Approximate values from a learned model (not calculations):

crystal, symmetry, method, result
Ba₈SbP₃N, No. 38, ML-r2SCAN+rVV10, plasma frequency 0.81 eV
TiMn₁₂Fe₄W₇, No. 166, ML-DFT-r2SCAN, plasma frequency 1.69 eV
Y₃Ni₄P₄, No. 71, ML-DFT-r2SCAN, plasma frequency 2.82 eV
NiTi₂NbN₅, No. 160, ML-DFT-r2SCAN, plasma energy in r2SCAN 1.87 eV